Surrogate-model predictions

ML-predicted HSE06 run on c-BN, Ca atom occupying a B lattice site next to a Zn atom occupying a B lattice site (remark: shallow levels aren't counted) finished: transition level above valence band (0/-1) = 1.34 eV
ML-estimated HSE06 run on alpha-Al2O3 (R-3c, #167), Zr–Cu defect pair (Zr_Al–Cu_i) (remark: shallow levels aren't counted) finished: transition level above valence band (+3/+2) = 2.16 eV
ML-predicted HSE06 run on ferroelectric orthorhombic HfO2, La–P defect pair (La_Hf–P_Hf) (remark: shallow levels aren't counted) finished: transition level above valence band (0/-2) = 4.44 eV
surrogate HSE06 run on HfZrO4 (Pc, #7), Ge–Sc defect pair (Ge_Hf–Sc_Hf), an ordered alloy (remark: shallow levels aren't counted) finished: transition level above valence band (+1/0) = 0.61 eV
surrogate HSE06 run on monoclinic ZrO2 (P21/c, #14), Mn–Fe defect pair (Mn_Zr–Fe_i) (remark: shallow levels aren't counted) finished: transition level above valence band (+2/+1) = 1.57 eV
ML-estimated HSE06 run on zinc-blende SiC, Zn–F defect pair (Zn_C–F_i) (remark: shallow levels aren't counted) finished: transition level above valence band (+2/+1) = 0.17 eV